Machine-learning estimates, not calculations

4H-SiC, complex of boron substituting for carbon and a fluorine interstitial by ML-predicted HSE06 => neutral complex dissociation energy 3.18 eV
o-HfO2 in Pca21, single As atom replacing Hf with Sn on the Hf sublattice as its nearest neighbour by ML-predicted HSE06 => association energy for As_Hf(-3) + Sn_Hf(-2) → As_Hf–Sn_Hf(-5) -0.19 eV
alpha-Al2O3 in R-3c, scandium atom occupying an aluminum site paired with an O_i interstitial by estimated HSE06 (remark: shallow levels aren't counted) => +1/0 thermodynamic level (from VBM) 1.2 eV
BeO, Zr_int^+4, wurtzite by ML-r2SCAN => migration energy 2.63 eV
zinc-blende GaAs, nearest-neighbour pair of one Fe atom in place of a host Ga atom and the Ga vacancy by estimated HSE06 (remark: shallow levels aren't counted) => ε(0/-1) above the valence band maximum 0.32 eV
HfSiO4 in I41/amd, 1NN complex of a single Be interstitial with a vacancy left by a missing Hf atom by surrogate HSE06 => Fermi-level-dependent binding energy at the conduction band's bottom 0.48 eV
c-BN, complex of Ba substituting for B and C on the B site by ML-predicted HSE06 => charge-neutral pair binding energy 4.63 eV
bixbyite In2O3, Ga-on-O substitution immediately neighbouring one Cr atom in an interstitial position by surrogate HSE06 => neutral-state association energy 1.81 eV
α-quartz SiO2, nearest-neighbor pair of a Li interstitial and a C atom occupying a Si site by ML-estimated HSE06 => binding energy with pair and constituents neutral 1.89 eV
β-Ga2O3, Mg_Ga substitution next to interstitial Cl by surrogate HSE06 (remark: shallow levels aren't counted) => transition level above valence band (0/-1) 3.25 eV
bixbyite Y2O3, S on interstitial sites carrying total charge +2 by surrogate r2SCAN => migration enthalpy 1.56 eV
diamond cubic Si in Fd-3m, Te_Si-Li_i complex by surrogate HSE06 (remark: shallow levels aren't counted) => transition level above valence band (+3/+2) 0.23 eV